According to ML-r2SCAN meta-GGA, TaTiCu2Ge2Os2 (P21/c, #14) has a formation energy per atom of -0.23 eV atom⁻¹.